# Neural-network predictions for possibly hypothetical materials

We ran ML-DFT-r2SCAN on Be$_5$Pd$_2$Rh$_4$ (space group I4/mmm) and found that its compression modulus is 208 GPa.

We ran ML-r2SCAN+rVV10 on Hf$_7$Ca$_2$O$_{16}$ (space group R$\bar{3}$) and found that its compression modulus is 202 GPa.

When K$_2$Mg$_8$Cd$_{17}$Sb$_8$Pt$_{10}$ (space group R3m) is calculated with ML-DFT-r2SCAN, the compression modulus is 69 GPa.

We ran ML-DFT-r2SCAN on Bi$_6$Pa$_3$As$_{10}$N$_{25}$ (space group P$\bar{4}$2$_1$m) and found that its compression modulus is 89 GPa.